Properties predicted by machine learning for materials that may not exist (not calculations).

ML-r²SCAN+rVV10 with HSE06 band edges run on Pm-3m Cu3Au(110) on I-42d CuGaS2(101) (remark: this method failed a lab check) finished: electron barrier = 1.2 eV
ML-r²SCAN+rVV10 with HSE06 band edges run on orthorhombic Cu3Sn(100)/cubic lead titanate (100) (remark: this method failed a lab check) finished: electron barrier = 0.4 eV
ML-r²SCAN+rVV10 with HSE06 band edges run on Cmcm CrB(010) on C2/m Al2O3(100) (remark: this method failed a lab check) finished: electron barrier = 1.9 eV
ML-r²SCAN+rVV10 with HSE06 band edges run on hexagonal chromium antimonide (0001)/trigonal MgO2H2(0001) (remark: this method failed a lab check) finished: electron barrier = 2.0 eV
ML-r²SCAN+rVV10 with HSE06 band edges run on hexagonal niobium disilicide (10-10)/zinc-blende beryllium telluride (100), lattice match 2 (remark: this method failed a lab check) finished: electron barrier = 1.7 eV
ML-r²SCAN+rVV10 with HSE06 band edges run on tetragonal tungsten disilicide (001)/trigonal hafnium diselenide (0001) (remark: this method failed a lab check) finished: electron barrier = 0.2 eV
ML-r²SCAN+rVV10 with HSE06 band edges run on trigonal zirconium ditelluride (0001)/tetragonal Ga2AsP(001) [zincblende (100)], lattice match 4 (remark: this method failed a lab check) finished: electron barrier = 1.8 eV
ML-r²SCAN+rVV10 with HSE06 band edges run on fcc aluminum(110)/tetragonal MgAs4(100) (remark: this method failed a lab check) finished: electron barrier = 0.8 eV